# Machine-learning estimates for possibly hypothetical materials (not simulated directly)

ML-r2SCAN+rVV10 run on Cs6Ta5NbHF35 [P1] finished: modulus of elasticity in shear = 7 GPa
ML-DFT-r2SCAN run on MoC4S4Br3O4F20 [Pnma] finished: ε_elec from r2SCAN = 2.4
ML-r2SCAN and r2SCAN+rVV10 run on F2Mg(TeO3)2·2H2O [P-1] finished: low-frequency dielectric constant = 7
ML-DFT-HSE06 run on SrAg12 intermetallic [I4/mmm] finished: estimated band gap = 0.0 eV